Rough figures, taken from calculations and perturbed at random

{"formula": "zinc-blende GaP", "case": "S_P substitution paired with a vacant Ga site", "xc": "approximate HSE06", "remark": "v_Ga can rearrange into a lower defect", "reaction energy gain for S_P(+1) + v_Ga(-2) → S_P–v_Ga(-1) [eV]": 1.53}
{"formula": "wurtzite GaN", "sg": "P63mc", "case": "Be on Ga's site next to Ca on Ga's site", "xc": "approximate HSE06", "neutral binding energy [eV]": 0.94}
{"formula": "bixbyite Y2O3", "case": "Ge-on-Y substitution with the F_O substitutional defect as its nearest neighbour", "xc": "approximate HSE06", "remark": "some electrons of F_O–Ge_Y(-4) may be the host's own; the host may rearrange around F_O–Ge_Y(-4); some electrons of Ge_Y(-3) may be the host's own", "equilibrium binding energy at the conduction band's bottom [eV]": 0.91}
{"formula": "alpha-quartz SiO2", "sg": "P3221", "case": "Ge on the Si site beside a C_Si substitution", "xc": "approximate HSE06", "remark": "the host may rearrange around C_Si–Ge_Si(-2)", "charge-conserving binding energy for C_Si(0) + Ge_Si(-1) + e⁻ → C_Si–Ge_Si(-2) [eV]": 2.36}
{"formula": "monoclinic HfO2", "case": "complex of one S atom in place of a host O atom and N occupying one O site at nearest-neighbour separation", "xc": "approximate HSE06", "remark": "a level of N_O–S_O may be missing", "binding energy of the neutral pair [eV]": 0.86}
{"formula": "4H-SiC", "case": "F_C substitution paired with a vacant Si site", "xc": "approximate HSE06", "remark": "v_Si can rearrange into a lower defect", "binding energy of the pair in charge state 0 [eV]": 3.91}
{"formula": "rutile GeO2", "case": "single Ge vacancy immediately neighbouring one F atom in place of a host O atom", "xc": "approximate HSE06", "remark": "the host may rearrange around F_O–v_Ge(0); F_O–v_Ge can rearrange into a lower defect; the host may rearrange around v_Ge(-1); v_Ge can rearrange into a lower defect", "binding energy (positive if they attract) (F_O(+1) + v_Ge(-1) → F_O–v_Ge(0)) [eV]": 1.44}
{"formula": "diamond-cubic Ge", "sg": "Fd-3m", "case": "P on Ge's site next to Sb on Ge's site", "xc": "approximate HSE06", "fixed-charge binding energy for P_Ge(+1) + Sb_Ge(+1) + 2 e⁻ → P_Ge–Sb_Ge(0) [eV]": 0.53}
{"formula": "anatase TiO2", "case": "substitutional F on the O sublattice next to N on the O site", "xc": "approximate HSE06", "remark": "F_O–N_O(+8) may not be converged; the host may rearrange around N_O(+7); N_O(+7) may not be converged", "defect-pair binding energy for F_O(+1) + N_O(+7) → F_O–N_O(+8) [eV]": -1.14}
{"formula": "θ-Al2O3", "case": "Hf on Al's site next to Hf on Al's site", "xc": "approximate HSE06", "binding energy of the complex formed via Hf_Al(0) + Hf_Al(+1) → Hf_Al–Hf_Al(+1) [eV]": 0.82}
{"formula": "zinc-blende GaAs", "case": "As on Ga's site next to Te on As's site", "xc": "approximate HSE06", "energy gain upon As_Ga(0) + Te_As(+1) → As_Ga–Te_As(+1) [eV]": 0.13}
{"formula": "zinc-blende InP", "case": "substitutional carbon on the phosphorus sublattice beside beryllium on the indium site", "xc": "approximate HSE06", "defect-pair binding energy for Be_In(-1) + C_P(-1) → Be_In–C_P(-2) [eV]": -0.14}